Within ML-r2SCAN, Pd<sub>4</sub>Pt<sub>3</sub>Zn (C2/m) is found to have a 44 component of the elastic stiffness tensor in Voigt notation of 71.9 GPa. Sc<sub>2</sub>RhSi<sub>2</sub> (P4/mbm) was studied in ML-r2SCAN, where its 44 component of the elastic stiffness tensor in Voigt notation equals 99.2 GPa. Within ML-r2SCAN, Mg<sub>2</sub>RuPdGa<sub>4</sub> (Amm2) is found to have a 44 component of the elastic stiffness tensor in Voigt notation of 37.2 GPa. Within ML-r2SCAN, CeTi<sub>5</sub>C<sub>6</sub> (P2<sub>1</sub>/m) is found to have a 44 component of the elastic stiffness tensor in Voigt notation of 149.7 GPa. Within ML-r2SCAN, Dy<sub>6</sub>Zn<sub>8</sub>In<sub>3</sub>N (I-4m2) is found to have a 44 component of the elastic stiffness tensor in Voigt notation of 55.3 GPa. Within ML-r2SCAN, Mn2Co19Ni3Pt3 (Pm) is found to have a 44 component of the elastic stiffness tensor in Voigt notation of 105.7 GPa. Within ML-r2SCAN+rVV10, Sr<sub>2</sub>CaSe<sub>3</sub> (Immm) is found to have a 44 component of the elastic stiffness tensor in Voigt notation of 29.4 GPa. SrNiZn<sub>3</sub> (Cmcm) was studied in ML-r2SCAN, where its 44 component of the elastic stiffness tensor in Voigt notation equals 27.2 GPa. Within ML-r2SCAN, Ru<sub>3</sub>NiB<sub>2</sub> (Fmm2) is found to have a 44 component of the elastic stiffness tensor in Voigt notation of 138.4 GPa. Ni<sub>2</sub>SiTe<sub>4</sub> (Pm) was studied in ML-r2SCAN+rVV10, where its 44 component of the elastic stiffness tensor in Voigt notation equals 19.9 GPa. HfNb2Te9 (P-4) was studied in ML-r2SCAN, where its 44 component of the elastic stiffness tensor in Voigt notation equals 19.7 GPa. Nb4BTe5 (C2/m) was studied in ML-r2SCAN+rVV10, where its 44 component of the elastic stiffness tensor in Voigt notation equals 44.2 GPa. VPtLa<sub>2</sub> (Pmm2) was studied in ML-r2SCAN, where its 44 component of the elastic stiffness tensor in Voigt notation equals 20.0 GPa. Within ML-r2SCAN+U, LiHoNiWO<sub>6</sub> (P2<sub>1</sub>) is found to have a 44 component of the elastic stiffness tensor in Voigt notation of 74.8 GPa. Within ML-r2SCAN, NbReO<sub>6</sub> (R3) is found to have a 44 component of the elastic stiffness tensor in Voigt notation of 32.3 GPa. Within ML-r2SCAN, CaTmGaGe (Amm2) is found to have a 44 component of the elastic stiffness tensor in Voigt notation of 42.0 GPa. Within ML-r2SCAN, Nb4CLa2S (P-6m2) is found to have a 44 component of the elastic stiffness tensor in Voigt notation of 37.4 GPa. Er<sub>3</sub>Mg<sub>5</sub>GaSi<sub>4</sub> (P4/mmm) was studied in ML-r2SCAN, where its 44 component of the elastic stiffness tensor in Voigt notation equals 53.0 GPa. BaVIrGe2 (I-4m2) was studied in ML-r2SCAN, where its 44 component of the elastic stiffness tensor in Voigt notation equals 43.8 GPa. Within ML-r2SCAN+U, Li4ZnCoSi2O8 (Pnma) is found to have a 44 component of the elastic stiffness tensor in Voigt notation of 52.2 GPa. Sr<sub>2</sub>ThCo<sub>2</sub>PC<sub>3</sub> (P3) was studied in ML-r2SCAN, where its 44 component of the elastic stiffness tensor in Voigt notation equals 35.7 GPa. LiScW<sub>2</sub>O<sub>8</sub> (P2/c) was studied in ML-r2SCAN, where its 44 component of the elastic stiffness tensor in Voigt notation equals 50.6 GPa. Within ML-r2SCAN, CuGeNiP<sub>3</sub> (Cm) is found to have a 44 component of the elastic stiffness tensor in Voigt notation of 62.8 GPa. Within ML-r2SCAN, CuScYS<sub>4</sub> (Imma) is found to have a 44 component of the elastic stiffness tensor in Voigt notation of 27.3 GPa. Within ML-r2SCAN, TaNb2Ge9O3 (P21/c) is found to have a 44 component of the elastic stiffness tensor in Voigt notation of 65.5 GPa. Sr<sub>2</sub>Cu<sub>3</sub>O<sub>6</sub> (P2/m) was studied in ML-r2SCAN, where its 44 component of the elastic stiffness tensor in Voigt notation equals 30.8 GPa. La2CZn7 (P-4m2) was studied in ML-r2SCAN, where its 44 component of the elastic stiffness tensor in Voigt notation equals 42.6 GPa. ThCr<sub>2</sub>P<sub>4</sub>C<sub>2</sub> (I4/mcm) was studied in ML-r2SCAN, where its 44 component of the elastic stiffness tensor in Voigt notation equals 83.8 GPa. Within ML-r2SCAN, HfMn<sub>2</sub>NbCo (P-1) is found to have a 44 component of the elastic stiffness tensor in Voigt notation of 73.1 GPa. Within ML-r2SCAN, NbNi<sub>5</sub>Zn<sub>4</sub> (P4/mmm) is found to have a 44 component of the elastic stiffness tensor in Voigt notation of 119.0 GPa. Within ML-r2SCAN, CaAgInF<sub>6</sub> (P-31c) is found to have a 44 component of the elastic stiffness tensor in Voigt notation of 14.1 GPa. As<sub>2</sub>S<sub>3</sub> (P2<sub>1</sub>/m) was studied in ML-r2SCAN+rVV10, where its 44 component of the elastic stiffness tensor in Voigt notation equals 14.0 GPa.